cubic SnF3(100) covered by cubic PbS(100) by ML-r2SCAN+rVV10 with HSE06 band edges => valence band step from SnF3 to PbS 2.90 eV
monoclinic YCo3PO9F2 in Cm, No. 8, 300 K by ML-r2SCAN+U => monoisotopic lattice thermal conductivity 4.0 W m⁻¹ K⁻¹
cubic AlP in F-43m, No. 216, magnesium-on-aluminum substitution (Mg_Al), in the growth environment that most promotes this defect by ML-r2SCAN with HSE06 band edges (remark: further charges may be stable) => formation energy with the Fermi level at midgap 0.84 eV
body-centered cubic K(100)/tetragonal SnO(001) Schottky contact by ML-r2SCAN+rVV10 with HSE06 band edges (remark: this method failed a lab check) => electron Schottky barrier -0.37 eV